Estimates, from a fitted model

For each compound: ML-estimated band gap [eV]; ML-estimated formation energy [eV/atom]
K2Li3Bi3TeSe6, 0.75 -0.84
LiO7Se2Ta, 4.41 -1.81
Ni0.1Zn0.9O, 3.28 -1.75
CuGa0.15In0.85Te2, 1.04 -0.33
HgCl0.92Br0.08, 3.27 -0.67
AlCoSbTe, 0.74 -0.34
K2S4SnSr, 3.19 -1.43
Cu1.536N0.3Ni0.384O0.78, 1.59 -0.40
Sm2Nd5H7S14C4, 2.58 -1.29
Na2CaCl3.92Br0.08, 7.49 -2.39
Rb2S8Sn3Zn, 2.62 -0.86
CaZrO0.15S2.85, 2.19 -2.11
Ir0.3Ru0.7Se2O6, 1.67 -0.94
K6Nb2S22Ta2, 1.94 -0.99
Sr0.96In0.04Mg2P2, 2.06 -1.10
AgBa4InTe6, 1.59 -1.42
AuTe2Y (P-3m1, trigonal), 0.96 -1.00
AgLa3S7Sn, 2.41 -1.74
Ge0.03Pb0.97Se0.9S0.1, 0.26 -0.48
As2K3La (P-3m1, trigonal), 1.12 -0.85
CaN4Ta2, 1.52 -1.33
BaCr2O6Sn (R-3, rhombohedral), 2.18 -2.45
Cs3Sb0.2Ru1.8Cl9, 1.56 -1.51
AuBa4GaSe6, 1.98 -1.68